crystal & symmetry & functional & reflectance at 650 nm [%] \\
\hline
AuHfCoRh & F-43m & ML-r²SCAN & 55.5 \\
Y$_{12}$Si$_2$Sn$_2$Ge$_2$Se$_3$S$_3$ & P1 & ML-r²SCAN & 37.1 \\
Mg$_4$Mn$_3$Al$_{42}$CdSn$_{14}$ & P6$_3$mc & ML-r²SCAN & 72.7 \\
Ca$_2$Ir$_2$ZnSc & Ibam & ML-r²SCAN & 57.0 \\
Ta$_3$NiTe$_2$Se$_2$S$_4$ & P3m1 & ML-r²SCAN+rVV10 & 34.4 \\
PdY$_2$Mg$_6$ & P6/mmm & ML-r²SCAN & 65.8 \\
Ag$_4$RhAu$_3$ & P4/mmm & ML-r²SCAN & 72.5 \\
La$_3$Zn$_9$In$_2$Ga & P2/m & ML-r²SCAN & 58.6 \\